## La5ScSe6 (C2/m)
ML-r²SCAN results
phonon-limited resistivity at 300 K: 35.1 μΩ cm

## SrHoHf4As4 (I-4m2)
ML-r²SCAN results
phonon-limited resistivity at 300 K: 55 μΩ cm

## Sc6Hf2Zr (P-6m2)
ML-r²SCAN results
phonon-limited resistivity at 300 K: 95 μΩ cm

## PdRh2Si2 (P4/mbm)
ML-r²SCAN results
phonon-limited resistivity at 300 K: 24.7 μΩ cm

## PrRhBi (Cmm2)
ML-r²SCAN results
phonon-limited resistivity at 300 K: 101 μΩ cm

## Nb4Ir2N (Cmme)
ML-r²SCAN results
phonon-limited resistivity at 300 K: 67 μΩ cm

## Zr4NbRh3 (P4/mmm)
ML-PBEsol + spin-orbit coupling results
phonon-limited resistivity at 300 K: 35.7 μΩ cm

## Sn3Sb2 (R-3m)
ML-r²SCAN results
phonon-limited resistivity at 300 K: 18.0 μΩ cm